Estimated by a model fitted to DFT

zircon (ZrSiO4), Mg on the Zr site paired with B on the Si site by ML-predicted HSE06 hybrid DFT => complex binding energy for (B_Si–Mg_Zr)• from B_Si• + Mg_Zr× (positive means attraction) 1.14 eV
InGaZnO4 (P2/m), Cd on Zn's site next to N on O's site, an ordered alloy by ML-HSE06 hybrid DFT => complex binding energy for (Cd_Zn–N_O)′ from Cd_Zn× + N_O′ (positive means attraction) 0.02 eV
bixbyite In2O3 (Ia-3), Te on O's site next to W on In's site by surrogate HSE06 hybrid DFT => complex binding energy for (Te_O–W_In)•• from Te_O× + W_In••• + e⁻ (positive means attraction) 0.43 eV
β-silicon nitride, vacancy-mediated Ga diffusion on the N sublattice, q=+1 by estimated HSE06 hybrid DFT => migration barrier 4.39 eV
wurtzite GaN (P63mc), Li on Ga's site next to W on Ga's site by estimated HSE06 hybrid DFT (remark: shallow levels aren't counted) => (+/0) thermodynamic transition level above the valence band edge 2.15 eV
fcc rhodium, vacancy-mediated Cr diffusion on the Rh sublattice by surrogate r2SCAN meta-GGA => migration barrier 1.7 eV
HfO2 (Pca21), Sc on Hf's site next to interstitial N by surrogate HSE06 hybrid DFT => complex binding energy for Fermi energy at the conduction band edge (positive means attraction) -0.06 eV
zinc-blende Si0.5Ge0.5, Co interstitial defect paired with N on the Ge site, long-range-ordered alloy by surrogate HSE06 hybrid DFT => complex binding energy for Fermi energy at the conduction band edge (positive means attraction) 1.2 eV